These calculated values have been blurred a little, so none is exact

{"formula": "corundum (Al2O3)", "case": "Ga-La pair (Ga_Al–La_Al)", "xc": "approximate HSE06", "remark": "some electrons of Ga_Al(-2) may be the host's own", "Eb (Ga_Al (q = -2) + La_Al (q = 0) -> (Ga_Al–La_Al) (q = -2), isolated defects minus complex) [eV]": 0.02}
{"formula": "zircon (ZrSiO4)", "case": "P-vacancy pair (P_Si–v_Si)", "xc": "approximate HSE06", "remark": "the host may rearrange around P_Si–v_Si(+3); P_Si–v_Si(+3) has rearranged away from the named sites; P_Si–v_Si can rearrange into a lower defect; a lower state of P_Si–v_Si(+3) may be missing; v_Si(0) can rearrange into a lower defect; the host may rearrange around v_Si(0); v_Si can rearrange into a lower defect", "Eb (P_Si (q = +1) + v_Si (q = 0) + 2 h⁺ -> (P_Si–v_Si) (q = +3), isolated defects minus complex) [eV]": 1.52}
{"formula": "wurtzite AlN", "sg": "P63mc", "case": "Ga on Al's site next to Sc on Al's site", "xc": "approximate HSE06", "Eb (neutral pair from neutral constituents, isolated defects minus complex) [eV]": 0.05}
{"formula": "MgO (magnesium oxide)", "case": "B-vacancy pair (B_Mg–v_Mg)", "xc": "approximate HSE06", "Eb (B_Mg (q = +1) + v_Mg (q = +1) -> (B_Mg–v_Mg) (q = +2), isolated defects minus complex) [eV]": 0.43}
{"formula": "monoclinic InGaZnO4 (indium gallium zinc oxide)", "sg": "#10", "case": "Zn-Zn pair (Zn_Ga–Zn_Ga), ordered mixed crystal", "xc": "approximate HSE06", "Eb (neutral pair from neutral constituents, isolated defects minus complex) [eV]": 0.46}
{"formula": "beta-Ga2O3", "sg": "C2/m", "case": "C on O's site next to Hf on Ga's site", "xc": "approximate HSE06", "remark": "the host may rearrange around C_O–Hf_Ga(+2)", "Eb (C_O (q = +1) + Hf_Ga (q = +1) -> (C_O–Hf_Ga) (q = +2), isolated defects minus complex) [eV]": -0.39}
{"formula": "4H-SiC", "case": "complex of Si-site Al and Si-site vanadium", "xc": "approximate HSE06", "Eb (Al_Si (q = -1) + vanadium_Si (q = 0) -> (Al_Si–vanadium_Si) (q = -1), isolated defects minus complex) [eV]": 0.04}
{"formula": "Ge", "case": "Bi-Ga pair (Bi_Ge–Ga_Ge)", "xc": "approximate HSE06", "Eb (neutral pair from neutral constituents, isolated defects minus complex) [eV]": 1.06}